Values estimated by a neural network for possibly hypothetical materials (not calculations).

| formula | functional | remark | result |
|---|---|---|---|
| In0.5Al0.125Ga0.375P/In0.25Al0.75As0.8125Sb0.1875 on InAs(001) | ML-HSE06+SOC | this method failed a lab check | valence band step from In0.25Al0.75As0.8125Sb0.1875 to In0.5Al0.125Ga0.375P -0.10 eV |
| In0.5625Al0.4375As0.0625P0.9375–AlAs heterointerface (substrate: GaAs(110)) | ML-HSE06+SOC | this method failed a lab check | valence band step from AlAs to In0.5625Al0.4375As0.0625P0.9375 -0.07 eV |
| In0.5Al0.5As0.9375P0.0625–In0.375Al0.625As0.8125P0.1875 heterointerface (substrate: InAs(001)) | ML-HSE06+SOC | this method failed a lab check | valence band step from In0.375Al0.625As0.8125P0.1875 to In0.5Al0.5As0.9375P0.0625 0.01 eV |
| AlSb–Cd0.5625Mg0.4375S0.6875Te0.3125 heterointerface (substrate: InP(001)) | ML-HSE06+SOC | this method failed a lab check | valence band step from Cd0.5625Mg0.4375S0.6875Te0.3125 to AlSb 1.34 eV |
| In0.1875Al0.6875Ga0.125As/AlP on InP(001) | ML-HSE06+SOC | this method failed a lab check | valence band step from AlP to In0.1875Al0.6875Ga0.125As 0.34 eV |
| GaAs0.3125Sb0.6875–AlAs0.25Sb0.75 heterointerface (substrate: ZnTe(001)) | ML-HSE06+SOC | this method failed a lab check | valence band step from AlAs0.25Sb0.75 to GaAs0.3125Sb0.6875 0.47 eV |
| In0.125Al0.1875Ga0.6875N–Al0.5625Ga0.4375N heterointerface (substrate: GaN(0001)) | ML-HSE06+SOC | this method failed a lab check | valence band step from Al0.5625Ga0.4375N to In0.125Al0.1875Ga0.6875N 0.37 eV |
| Cd0.125Zn0.875O–In0.1875Al0.4375Ga0.375N heterointerface (substrate: Al0.5Ga0.5N(0001)) | ML-HSE06+SOC | this method failed a lab check | valence band step from In0.1875Al0.4375Ga0.375N to Cd0.125Zn0.875O 0.27 eV |
| Si0.25Ge0.75–Si0.15625Ge0.84375 heterointerface (substrate: Ge(001)) | ML-HSE06+SOC | this method failed a lab check | valence band step from Si0.15625Ge0.84375 to Si0.25Ge0.75 -0.06 eV |
| Zn0.25Cd0.75S0.8125Se0.1875/In0.25Al0.75As on InP(001) | ML-HSE06+SOC | this method failed a lab check | valence band step from In0.25Al0.75As to Zn0.25Cd0.75S0.8125Se0.1875 -0.97 eV |
| Ge–AlAs0.75Sb0.25 heterointerface (substrate: Si(001)) | ML-HSE06+SOC | this method failed a lab check | valence band step from AlAs0.75Sb0.25 to Ge 0.75 eV |
| In0.5625Ga0.4375As–Al0.3125Ga0.6875As0.375Sb0.625 heterointerface (substrate: InP(001)) | ML-HSE06+SOC | this method failed a lab check | valence band step from Al0.3125Ga0.6875As0.375Sb0.625 to In0.5625Ga0.4375As -0.38 eV |
| In0.5Al0.125Ga0.375As/In0.875Ga0.125As0.3125P0.6875 on InP(001) | ML-HSE06+SOC | this method failed a lab check | valence band step from In0.875Ga0.125As0.3125P0.6875 to In0.5Al0.125Ga0.375As 0.20 eV |
| Si0.1875Ge0.8125–Al0.4375Ga0.5625As0.375P0.625 heterointerface (substrate: Ge(110)) | ML-HSE06+SOC | this method failed a lab check | valence band step from Al0.4375Ga0.5625As0.375P0.625 to Si0.1875Ge0.8125 0.94 eV |
| AlAs0.125Sb0.875/In0.4375Al0.5625As0.375Sb0.625 on GaAs(001) | ML-HSE06+SOC | this method failed a lab check | valence band step from In0.4375Al0.5625As0.375Sb0.625 to AlAs0.125Sb0.875 -0.09 eV |
| Zn0.5625Cd0.4375S0.25Te0.75–Hg0.125Mg0.875S0.25Se0.4375Te0.3125 heterointerface (substrate: ZnTe(001)) | ML-HSE06+SOC | this method failed a lab check | valence band step from Hg0.125Mg0.875S0.25Se0.4375Te0.3125 to Zn0.5625Cd0.4375S0.25Te0.75 0.77 eV |
| Al0.125Ga0.875As0.5P0.5–GaP heterointerface (substrate: GaAs(001)) | ML-HSE06+SOC | this method failed a lab check | valence band step from GaP to Al0.125Ga0.875As0.5P0.5 0.06 eV |
| InAs0.5625P0.4375/Al0.625Ga0.375As0.625Sb0.375 on InP(001) | ML-HSE06+SOC | this method failed a lab check | valence band step from Al0.625Ga0.375As0.625Sb0.375 to InAs0.5625P0.4375 -0.17 eV |
| GaAs–AlAs0.125P0.875 heterointerface (substrate: Si0.5Ge0.5(001)) | ML-HSE06+SOC | this method failed a lab check | valence band step from AlAs0.125P0.875 to GaAs 1.00 eV |
| Zn0.875Cd0.0625Mg0.0625Se–Al0.1875Ga0.8125As0.375P0.625 heterointerface (substrate: GaAs(110)) | ML-HSE06+SOC | this method failed a lab check | valence band step from Al0.1875Ga0.8125As0.375P0.625 to Zn0.875Cd0.0625Mg0.0625Se -0.69 eV |
| Al0.125Ga0.875As0.375P0.625/MgS0.5Se0.5 on In0.25Al0.75As(001) | ML-HSE06+SOC | this method failed a lab check | valence band step from MgS0.5Se0.5 to Al0.125Ga0.875As0.375P0.625 1.95 eV |
| MgS0.5Se0.25Te0.25–In0.25Al0.75As heterointerface (substrate: InP(001)) | ML-HSE06+SOC | this method failed a lab check | valence band step from In0.25Al0.75As to MgS0.5Se0.25Te0.25 -1.03 eV |
| Zn0.5625Mg0.4375S0.125Se0.875/Al0.625Ga0.375As on GaAs(001) | ML-HSE06+SOC | this method failed a lab check | valence band step from Al0.625Ga0.375As to Zn0.5625Mg0.4375S0.125Se0.875 -1.09 eV |
| Zn0.125Mg0.875S0.8125Te0.1875–AlP heterointerface (substrate: Cd0.375Mg0.625S(001)) | ML-HSE06+SOC | this method failed a lab check | valence band step from AlP to Zn0.125Mg0.875S0.8125Te0.1875 -0.65 eV |